Estimated by a model fitted to DFT

At the ML-HSE06 level, aluminum at a silicon site next to a copper interstitial in 4H-SiC shows a pair binding energy (Al_Si(-1) + Cu_i(+1) → Al_Si–Cu_i(0)) of 0.85 eV. At the surrogate HSE06 level, a complex of La occupying one Hf site and a single Hf interstitial at nearest-neighbour separation in monoclinic HfO2 (remark: shallow levels aren't counted) shows a transition level above valence band (+1/0) of 4.7 eV. At the ML-predicted HSE06 level, an interstitial F atom paired with In on the Zr sublattice at nearest-neighbour distance in monoclinic ZrO2 shows an energy lowering upon pairing, In_Zr(-1) + F_i(-1) → In_Zr–F_i(-2) of -0.02 eV. At the ML-HSE06 level, a Sn_Al substitution beside substitutional Sn on the Al sublattice in alpha-Al2O3 [R-3c] (remark: shallow levels aren't counted) shows a 0/-2 charge-state transition energy above the VBM of 6.24 eV.